Estimated by a model fitted to DFT

monoclinic HfO2, complex of the Be_i defect and one S atom in place of a host O atom at nearest-neighbour separation by ML-predicted HSE06 (remark: shallow levels aren't counted) → ε(0/-2) measured down from the conduction band edge 0.28 eV
4H-SiC, interstitial Be next to interstitial Mn by estimated HSE06 → binding energy of the +4 complex -1.31 eV